{"formula": "orthorhombic InGa2N3", "sg": "No. 36", "case": "H_i center", "xc": "ML-DD-RSH-CAM", "remark": "further charges may be stable", "transition level above valence band (+1/0) [eV]": 2.41}
{"formula": "triclinic MgTiSe4·H2Se", "sg": "No. 2", "case": "H_i center", "xc": "ML-DFT-HSE06", "remark": "further charges may be stable", "transition level above valence band (+1/0) [eV]": 1.04}
{"formula": "trigonal MgZnS2", "sg": "No. 156", "case": "S_i center", "xc": "ML-r2SCAN+rVV10 with HSE06 band edges", "remark": "further charges may be stable", "transition level above valence band (+1/0) [eV]": 0.59}
{"formula": "cubic SrSe", "sg": "No. 225", "case": "F_Se center", "xc": "ML-DFT-HSE06", "remark": "further charges may be stable", "transition level above valence band (+1/0) [eV]": 2.97}
{"formula": "rhombohedral CaGa2P2", "sg": "No. 166", "case": "P_i center", "xc": "ML-DFT-HSE06", "remark": "further charges may be stable", "transition level above valence band (+1/0) [eV]": 0.01}
{"formula": "orthorhombic W2O3(NO4)2", "sg": "No. 62", "case": "Nb_W center", "xc": "ML-DFT-HSE06", "remark": "further charges may be stable", "transition level above valence band (+1/0) [eV]": 1.36}
{"formula": "orthorhombic MgCuP", "sg": "No. 62", "case": "Cu_i center", "xc": "ML-DFT-HSE06", "remark": "further charges may be stable", "transition level above valence band (+1/0) [eV]": 0.44}
{"formula": "monoclinic NaVO2F2", "sg": "No. 4", "case": "Ge_V center", "xc": "ML-r2SCAN with HSE06 band edges", "remark": "further charges may be stable", "transition level above valence band (+1/0) [eV]": 1.70}
{"formula": "monoclinic CaBeGe2O6", "sg": "No. 15", "case": "Y_Ca center", "xc": "ML-DFT-HSE06", "remark": "further charges may be stable", "transition level above valence band (+1/0) [eV]": 4.99}
{"formula": "cubic LiMg6In2FeO11", "sg": "No. 225", "case": "Vac_Mg center", "xc": "ML-DFT-HSE06", "remark": "further charges may be stable", "transition level above valence band (+1/0) [eV]": 0.55}
{"formula": "triclinic Ga3AcO6", "sg": "No. 2", "case": "O_i center", "xc": "ML-DFT-HSE06", "remark": "further charges may be stable", "transition level above valence band (+1/0) [eV]": 1.10}
{"formula": "monoclinic C12H10O2", "sg": "No. 14", "case": "N_C center", "xc": "ML-DFT-HSE06", "remark": "further charges may be stable", "transition level above valence band (+1/0) [eV]": 0.90}
{"formula": "BeAl2Ge2O8", "sg": "I41/acd", "case": "Sn on Al's site", "xc": "ML-DD-RSH-CAM", "remark": "further charges may be stable", "transition level above valence band (+1/0) [eV]": 6.79}
{"formula": "orthorhombic Sr3In2P4", "sg": "No. 58", "case": "Mg_In center", "xc": "ML-DFT-HSE06", "remark": "further charges may be stable", "transition level above valence band (+1/0) [eV]": 0.01}
{"formula": "ZnSb2O4", "sg": "P42/mbc", "case": "Ti on Sb's site", "xc": "ML-DFT-HSE06", "remark": "further charges may be stable", "transition level above valence band (+1/0) [eV]": 2.36}
{"formula": "orthorhombic Nb2Pd3Se8", "sg": "No. 55", "case": "Pd_i center", "xc": "ML-DFT-HSE06", "remark": "further charges may be stable", "transition level above valence band (+1/0) [eV]": 0.39}
{"formula": "tetragonal MgAl2GeAs4", "sg": "No. 121", "case": "Vac_As center", "xc": "ML-DD-RSH-CAM", "remark": "further charges may be stable", "transition level above valence band (+1/0) [eV]": 0.99}
{"formula": "Ga7AlO12", "sg": "P-1", "case": "Mg on Ga's site", "xc": "ML-r2SCAN with HSE06 band edges", "remark": "further charges may be stable", "transition level above valence band (+1/0) [eV]": 0.45}
{"formula": "hexagonal LuZn3P3", "sg": "No. 194", "case": "Sn_Lu center", "xc": "ML-DD-RSH-CAM", "remark": "further charges may be stable", "transition level above valence band (+1/0) [eV]": 0.34}
{"formula": "GaN", "sg": "P63mc", "case": "C on N's site", "xc": "ML-DFT-HSE06", "remark": "further charges may be stable", "transition level above valence band (+1/0) [eV]": 0.20}
{"formula": "orthorhombic Sr2SnS4", "sg": "No. 40", "case": "Sb_Sn center", "xc": "ML-DFT-HSE06", "remark": "further charges may be stable", "transition level above valence band (+1/0) [eV]": 2.33}
{"formula": "orthorhombic Be2Ge3O8", "sg": "No. 31", "case": "H_i center", "xc": "ML-DD-RSH-CAM", "remark": "further charges may be stable", "transition level above valence band (+1/0) [eV]": 5.94}
{"formula": "monoclinic Ba3ZrO5", "sg": "No. 5", "case": "Vac_Zr center", "xc": "ML-DD-RSH-CAM", "remark": "further charges may be stable", "transition level above valence band (+1/0) [eV]": 1.73}
{"formula": "monoclinic La2O2(SO4)", "sg": "No. 15", "case": "F_O center", "xc": "ML-r2SCAN with HSE06 band edges", "remark": "further charges may be stable", "transition level above valence band (+1/0) [eV]": 5.99}